{"formula": "VPd2 contact on β-Ga2O3(100)", "xc": "ML-r2SCAN with HSE06 band edges", "remark": "this method failed a lab check", "barrier height ΦBn [eV]": 0.51}
{"formula": "HfAl3 on diamond(110)", "xc": "ML-r2SCAN with HSE06 band edges", "remark": "this method failed a lab check", "barrier height ΦBn [eV]": 4.36}
{"formula": "Rh2Sb contact on ZnTe(001)", "xc": "ML-r2SCAN with HSE06 band edges", "remark": "this method failed a lab check", "barrier height ΦBn [eV]": 1.41}
{"formula": "Nb5Si3 contact on c-BN(001)", "xc": "ML-r2SCAN with HSE06 band edges", "remark": "this method failed a lab check", "barrier height ΦBn [eV]": 3.18}
{"formula": "YIn3 contact on AlSb(001)", "xc": "ML-r2SCAN with HSE06 band edges", "remark": "this method failed a lab check", "barrier height ΦBn [eV]": 0.64}
{"formula": "HfGe2 contact on Si(110), with H segregated at the interface", "xc": "ML-r2SCAN with HSE06 band edges", "remark": "this method failed a lab check", "barrier height ΦBn [eV]": 0.43}
{"formula": "Sn on F-terminated diamond(110)", "xc": "ML-r2SCAN with HSE06 band edges", "remark": "this method failed a lab check", "barrier height ΦBn [eV]": 0.89}
{"formula": "Gd contact on SiGe(100)", "xc": "ML-r2SCAN with HSE06 band edges", "remark": "this method failed a lab check; 4f levels left out", "barrier height ΦBn [eV]": 0.26}